Estimates, from a fitted model

ML-estimated band gap [electron volts]
InLa4AsS9: 2.26
Bi1.5Sb0.5Te1.4Se1.6: 0.23
Na3CaMnN3: 1.02
RbSi2HO5: 7.33
Cu2SiGeSe2S3: 2.14
In0.2Sn0.8O2: 3.71
Tl2Zn3S2: 1.09
Tl2Sr3Se4: 2.22